ML estimates

## UAuSi in No. 187
ML-r²SCAN results
incompressibility: 107 GPa

## Li2GaAlS4 in No. 82
ML-GW (G₀W₀@r2SCAN) results
estimated band gap: 5.29 eV

## amorphous Ca57Si43 oxynitride with 28% N
ML-r2SCAN+rVV10 results
remark: a learned potential made the glass
formation energy per atom: -2.69 eV/atom

## DyAg2As2 in P63/mmc
ML-r²SCAN results
room-temperature resistivity: 41.5 μΩ-cm

## amorphous Sr55Sb27Al18 oxynitride with 37% N
ML-r²SCAN results
remark: a learned potential made the glass
estimated energy gap including band tails: 2.19 eV

## Cd0.375Mg0.625S0.0625Te0.9375/In0.875Al0.125Sb on InSb(110)
ML-HSE06 with spin–orbit coupling results
remark: this method failed a lab check
conduction band discontinuity ΔEc (positive if higher in In0.875Al0.125Sb): -0.72 eV

## Y4InSe3 in No. 221, (111) surface
ML-RPBE results
hydrogen adsorption energy calculated with the RPBE functional: -0.39 eV

## SrHfS3 in No. 62, (001) surface
ML-r²SCAN results
γ_surf: 0.69 J m-2

## Ta4OsBeSi2 in No. 140
ML-PBEsol results
incompressibility: 237 GPa

## CGeO4 in I41/amd
ML-PBEsol results
remark: without LO-TO splitting
maximum zone-center phonon frequency (no LO-TO splitting): 1382 1/cm

## solid solution of technetium in tungsten at a temperature of 550 K
ML-r²SCAN results
free energy of solute segregation to grain boundaries: -0.64 eV

## Ga2LaMoO6 in Cmmm
ML-r2SCAN+U and HSE06 results
high-frequency dielectric constant: 4.57

## amorphous As44Sn18Ag38
ML-r2SCAN+rVV10 results
remark: a learned potential made the glass
formation energy per atom: 0.14 eV/atom

## Au3Y in contact with silica
ML-r²SCAN results
remark: a learned potential made the glass; this method failed a lab check
effective metal work function: 3.91 eV

## Li3LuO3 in P21/c, O migration by the vacancy mechanism, charge: -2, path: the easiest
ML-r2SCAN on a learned potential's paths results
migration barrier: 0.98 eV

## Gd2Mo2O7 in No. 88
ML-PBEsol+U results
εs: 31.0